Formula	Space group	Case	Theory	Remark	Result
Y₃O₄Br	#63	N_O	ML-DFT-HSE06	further charges may be stable	(+/0) charge transition level above the VBM 1.79 eV
CdTe/Hg0.5Mg0.5S0.125Se0.125Te0.75 on MgTe(001)	-	-	ML-HSE06 with spin–orbit coupling	this method failed a lab check	Ec(Hg₀.₅Mg₀.₅S₀.₁₂₅Se₀.₁₂₅Te₀.₇₅) - Ec(CdTe) -0.37 eV